At the ML-r2SCAN level, a crystalline Rh3TiC4/a-Al2O3 gate stack (remark: a learned potential made the glass) shows an unrelaxed work of separation of 1.6 J/m².